| formula | method | electron Schottky barrier [eV] |
|---|---|---|
| BaO(001) (rock salt structure) with a Hf(0001) overlayer | ML-r²SCAN+rVV10 with HSE06 band edges | -0.1 |